{"compound": "LaAu4Pd2", "space_group": "I4/mmm, No. 139", "method": "ML-DFT-r2SCAN", "ωp [eV]": 4.45}
{"compound": "amorphous Si23.2Sr14.2B5.6O33.1N23.9", "method": "ML-r2SCAN with HSE06's shift", "remark": "a learned potential made the glass; this method failed a lab check", "estimated Tauc band gap [eV]": 4.85}
{"compound": "ScS4", "space_group": "P4/mcc, No. 124", "method": "ML-PBEsol + spin-orbit coupling", "intrinsic resistivity at 300 K [micro-ohm cm]": 47}
{"compound": "Co3ScO4(100) surface", "space_group": "I4/mmm, No. 139", "method": "ML-r2SCAN+U", "surface energy per unit area [J/m²]": 0.97}